Predictions of a model fitted to DFT for known or invented materials (not simulated directly)

ML-r2SCAN+rVV10 with HSE06 band edges predicts that orthorhombic Si₂N₂O(110) on top of Ho₂S₃(001) (Fddd) (remark: 4f levels left out) has a valence offset (film less substrate) of -0.75 eV.
ML-r2SCAN+rVV10 with HSE06 band edges predicts that cubic MgS(100) on top of cubic SrF₂(111) has a valence offset (film less substrate) of 4.55 eV.